Estimates for ideal, clean interfaces

- TiSi2(010) [Cmcm]/orthorhombic ZrSi(010): ML-r²SCAN+rVV10 W_sep 3 J m-2
- NaCl-type LuN(100)/cubic BaZrO3(100): ML-r²SCAN+rVV10 W_sep 1.1 J m-2
- trigonal TiSe2(0001)/cubic LiI(111): ML-r²SCAN+rVV10 (remark: this method failed a lab check: work of separation) W_sep 0.3 J m-2
- antifluorite Rh2P(100)/hexagonal C(0001): ML-r²SCAN+rVV10 W_sep 1.3 J m-2
- Pm-3m FeNi3(110) on R-3m KNdTe2(10-14): ML-r²SCAN+rVV10 (remark: this method failed a lab check: work of separation) W_sep 1.6 J m-2
- Nb(110) deposited on C40-structured VSi2(0001): ML-r²SCAN+rVV10 (remark: this method has passed no lab check, and failed one on pairs that react) W_sep 4.6 J m-2
- rock-salt InTe(100)/SiO2(001) [P4_12_12]: ML-r²SCAN+rVV10 (remark: this method failed a lab check: work of separation) W_sep 0.9 J m-2
- tetragonal CoSn2(110)/orthorhombic Na2PtO2(011): ML-r²SCAN+rVV10 (remark: this method failed a lab check: work of separation) W_sep 0.7 J m-2
- rhombohedral RbNdSe2(10-14)/trigonal CaCd2Sb2(10-11): ML-r²SCAN+rVV10 W_sep 0.5 J m-2
- tetragonal WB(001)/rhombohedral AlF3(01-12): ML-r²SCAN+rVV10 (remark: this method failed a lab check: work of separation) W_sep 0.5 J m-2
- Be(0001) deposited on ZrO2(101) (tetragonal zirconia type): ML-r²SCAN+rVV10 (remark: this method failed a lab check: a work of adhesion's change between two substrates) W_sep 1.4 J m-2
- I4/mcm Hf2Ge(112) on P-31m Ta2N(0001): ML-r²SCAN+rVV10 W_sep 4.6 J m-2
- orthorhombic Mo2C(101)/rhombohedral TlBiS2(0001): ML-r²SCAN+rVV10 (remark: this method failed a lab check: work of separation) W_sep 1.3 J m-2
- P63/m Nb3S4(11-20) on P-6m2 MoP(10-11): ML-r²SCAN+rVV10 W_sep 2.1 J m-2
- monoclinic Cu2SiS3(010)/antiperovskite Sr3BiN(110): ML-r²SCAN+rVV10 W_sep 1.2 J m-2
- trigonal BaMg2Sb2(0001)/hexagonal MoTe2(0001): ML-r²SCAN+rVV10 W_sep 0.4 J m-2
- Ni(111) deposited on N-terminated TaN(0001) (tungsten carbide type): ML-r²SCAN+rVV10 (remark: this method has passed no lab check, and failed one on pairs that react) W_sep 3.7 J m-2
- F-43m BeS(110) on R-3 La4Ti3O12(0001): ML-r²SCAN+rVV10 W_sep 0.5 J m-2
- cubic YH2(110)/C15 YRh2(110): ML-r²SCAN+rVV10 W_sep 2.8 J m-2
- I4/m Nb5Se4(110) on P3121 BeF2(10-10): ML-r²SCAN+rVV10 (remark: this method failed a lab check: work of separation) W_sep 0.6 J m-2
- Fm-3m Pb(100) on Cmcm YGe3(010): ML-r²SCAN+rVV10 W_sep 1.5 J m-2
- tetragonal AgLaOS(001)/hexagonal MoS2(0001): ML-r²SCAN+rVV10 W_sep 0.8 J m-2
- CsCl-type NdCd(100)/cubic SrO(100): ML-r²SCAN+rVV10 (remark: this method failed a lab check: work of separation) W_sep 1.7 J m-2
- tetragonal FePt(001)/Td-WTe2(001): ML-r²SCAN+rVV10 W_sep 1.4 J m-2
- cubic BaNbO3(100)/marcasite-type CuSe2(010): ML-r²SCAN+rVV10 W_sep 1.4 J m-2
- La(001) deposited on Ca-terminated orthorhombic perovskite-structured CaSnO3(010): ML-r²SCAN+rVV10 (remark: this method failed a lab check: a work of adhesion's change between two substrates) W_sep 1.3 J m-2
- D03 Fe3Al(110)/orthorhombic BaPdS2(010): ML-r²SCAN+rVV10 (remark: this method failed a lab check: work of separation) W_sep 1.5 J m-2
- Be(0001) deposited on Pb-terminated tetragonal perovskite-structured PbTiO3(100): ML-r²SCAN+rVV10 (remark: this method failed a lab check: a work of adhesion's change between two substrates) W_sep 0.6 J m-2
- P6222 TaGe2(10-11) on Cmce KO(111): ML-r²SCAN+rVV10 (remark: this method failed a lab check: work of separation) W_sep 0.5 J m-2
- CaCu5-type ThIr5(10-10)/ε-GaSe(0001): ML-r²SCAN+rVV10 (remark: this method failed a lab check: work of separation) W_sep 1.3 J m-2
- Fm-3m Ir(111) on Pbam Y4C5(010): ML-r²SCAN+rVV10 W_sep 4 J m-2
- orthorhombic V2C(010)/bcc V(110): ML-r²SCAN+rVV10 W_sep 5.2 J m-2